Surrogate-model predictions

formula & method & remark & work of separation [J/m²] \\
\hline
I4/mcm Nb5Si3(101) on R3m NiS(10-11) & ML-r2SCAN+rVV10 & - & 3.79 \\
Ir (100) covered by TbAs (100) & ML-r2SCAN+rVV10 & - & 3.31 \\
bcc W (100) covered by Yb (111) & ML-r2SCAN+rVV10 & - & 2.65 \\
Pd$_3$Sn (111) covered by Cu$_2$GeTe$_3$ (121) & ML-r2SCAN+rVV10 & - & 1.47 \\
BaMoO$_3$ (111) covered by Ti$_3$Ge (101) & ML-r2SCAN+rVV10 & - & 3.26 \\
SnSe (100) [Pnma] covered by W$_2$C (010) & ML-r2SCAN+rVV10 & this method failed a lab check: work of separation & 2.08 \\
SiTe$_2$ (10$\bar{1}$0) covered by NbTe$_4$ (110) & ML-r2SCAN+rVV10 & - & 0.25 \\
P63mc MoN(10-10) on I-4 Zr3Te(110) & ML-r2SCAN+rVV10 & - & 4.55 \\